compound; symmetry; case; method; remark; result
SnZn2O4; Imma, no. 74; Br_i; an ML model of the study of a defect (r2SCAN, against HSE06's band edges); further charges may be stable; E_form (mid-gap Fermi level, growth conditions favoring the defect) 5.24 eV
Y7IrPd40Sn8; I4/mmm; -; ML-r2SCAN; -; estimated band-gap energy 0.00 eV
ScMgCsSe3; Cmcm, no. 63; -; ML-r2SCAN+rVV10; -; modulus of rigidity 18.6 GPa
ZrTa2C3; P-3m1; -; ML-r2SCAN; -; room-temperature resistivity 20.2 μΩ cm
Cr2InS4; Fd-3m, no. 227; -; ML-r2SCAN+rVV10; -; plasma frequency 2.35 eV
Au12Ga4Mg3Y3; Pmma, no. 51; -; ML-r2SCAN; -; room-temperature resistivity 32.8 μΩ cm
glassy TaSbTeSe (atomic ratio Ta:Sb:Te:Se = 20:16:50:14); -; -; ML-r2SCAN+rVV10; a learned potential made the glass; mass density (ρ) 6.62 g/cc
Zn4NiS5; C2; -; ML-HSE06; -; electronic part of the relative permittivity (εel) 5.63
Mg2BaN2; Pnma, no. 62; -; ML-r2SCAN; -; effective mass of a hole (m*h) 1.55 m_e
Sr3La3AlIn3; R-3m; -; ML-r2SCANh; -; ΔEf -0.44 eV atom⁻¹
Rb3Na4Bi2H4Au3; Cmcm, no. 63; temperature: 300; ML-r2SCAN; -; lattice contribution to the thermal conductivity at room temperature (directional average, single isotope per element, r2SCAN + BTE) 0.51 W/mK
glassy Si–Y–B–Ti–O–N (22.8 at.% Si, 8.2 at.% Y, 2.5 at.% B, 2.1 at.% Ti, 61.1 at.% O and 3.2 at.% N); -; -; ML-r2SCAN with HSE06's shift; "a learned potential made the glass; this method failed a lab check"; estimated optical band gap (Tauc) 4.56 eV
C3H9IN6O; P-1; -; ML-r2SCAN; -; ΔEf -0.23 eV atom⁻¹
glassy Zr–Hf–Ba–O (24.1 at.% Zr, 5.9 at.% Hf, 4.9 at.% Ba and 65 at.% O); -; -; ML-r2SCAN+rVV10; a learned potential made the glass; per-atom formation energy -3.64 eV atom⁻¹
Tl2Cs4SbSeF7; C2/c, no. 15; -; ML-r2SCAN+rVV10; -; estimated band-gap energy 2.03 eV
CoSO3·5H2O; P1, no. 1; -; ML-r2SCAN+rVV10; -; estimated band-gap energy 2.03 eV
Al (111)/ScVO4 (101); -; -; ML-r2SCAN+rVV10; this method failed a lab check; ideal work of separation (W_sep) 0.84 J m-2
MgGe2S4; Pmma; (102) surface, from the bulk band edges; ML-r2SCAN+rVV10; -; ionization potential (IP) 5.61 eV
GaInMgTe4; I-4, no. 82; -; ML-r2SCAN and r2SCAN+rVV10; -; ε(0) 10.5
glassy GeAsSe (atomic ratio Ge:As:Se = 15:10:75); -; -; ML-r2SCAN+rVV10; a learned potential made the glass; elastic modulus 13.1 GPa
Ca3BiN (110)/CaZrO3 (001) heterointerface; -; -; ML-r2SCAN+rVV10 with HSE06 band edges; -; valence band lineup (Ca3BiN measured from CaZrO3) 4.70 eV
Tl2SiO3; P-1, no. 2; Si_i; ML-r2SCAN+rVV10 with HSE06 band edges; further charges may be stable; charge-state transition level (+/0) referenced to the VBM 2.20 eV
ML InSe supported on graphite; -; -; ML-r2SCAN+rVV10; -; unrelaxed work of separation W_sep 0.26 J m-2
amorphous SiO2/HfO2 with a mixed-oxide dipole layer (75% W, 25% Ti); -; -; ML-r2SCAN; "a learned potential made the glass; this method failed a lab check; the HfO2 is largely crystalline"; ΔVT -0.191 V